- Zr$_2$SiO$_6$ in P-1, silicon hopping between interstitial positions, ion charge: 2, path: the easiest: ML-r2SCAN+rVV10 on a learned potential's paths migration barrier 1.65 eV
- Mn$_4$CdS$_5$ in I4/m, V$_\text{Cd}$ migration, ion charge: 2, path: the easiest: ML-HSE06 on a learned potential's paths migration barrier 1.04 eV
- Ba3PtZn2 in Pnma: ML-r2SCAN Drude plasma energy ħΩ_p 1.73 eV
- Zn$_4$Be$_4$NbSc$_3$(11-28) surface in P-3m1: ML-r2SCAN vacuum work function 3.78 eV